Estimates, from a fitted model

Columns: ML-estimated bulk modulus [GPa]; ML-estimated thermal conductivity λ [W/(m K)]; ML-estimated enthalpy of formation from the elements [eV per atom]; ML-estimated melting temperature [K]
Au0.04Si0.96 (gold silicide) 90, 19, 0.00, 1257
K-Li compound K0.99Li0.01 3.3, 90, -0.01, 334
Pr-Bi compound Pr3Bi2 56, 2.6, -1.0, 1917
Ga3Te4 (gallium telluride) 30, 1.7, -0.58, 1021
W-Cd compound WCd5 72, 19, 0.18, 986
K0.96Cs0.04H (potassium cesium hydride) 14, 3.9, -0.30, 825
Rb4Ho6Sb8S23 30, 0.79, -1.2, 1137
K-Al compound KAl 17, 6.9, -0.01, 740
CaH (calcium hydride) 37, 64, -0.43, 1081
NdTaS4 (neodymium tantalum sulfide) 77, 1.3, -1.6, 1637
RbTbS0.1Se1.9 [R-3m, #166] 40, 1.7, -2.0, 1683
H3Ga [R-3c, #167] 10, 5.5, 0.18, 257
NaHZrN2 65, 7.3, -1.0, 1331
POBr 11, 2.9, -1.1, 394
Be-Tl compound BeTl2 48, 24, 0.24, 672
PGa6 59, 17, -0.13, 544
Li-Pt-Cu-Ga compound Li0.98Pt0.02Cu2Ga 90, 110, -0.20, 1064
TaZnGaS4 (tantalum zinc gallium sulfide) 49, 1.2, -0.9, 1170
Nb2AsN 230, 17, -0.9, 2203
Zn3Mo2O7 [Cc] 160, 3.5, -1.9, 1487
Mn7Bi10I8S18 32, 0.74, -0.59, 1045
NiAu2C4N4 22, 3.4, 0.38, 651
Er-Lu compound ErLu2 [P63/mmc, #194] 47, 11, -0.12, 1773
B4Ta [R-3m] 280, 65, -0.43, 2733
B5H7Se 13, 3.5, -0.13, 479
BaLa2Se4 (barium lanthanum selenide) 55, 1.1, -2.3, 1872
K2Zr2Ru3Cl3O8 41, 2.5, -2.1, 1320
K3Cu6PSeO5 53, 1.0, -1.2, 1179
TaSe1.84S0.16 50, 3.9, -0.9, 1571
AuF 29, 2.0, -0.55, 577
HfCo2SiO6 150, 3.6, -2.6, 1860
Zr-Cu-Al compound ZrCu4Al8 120, 29, -0.30, 1288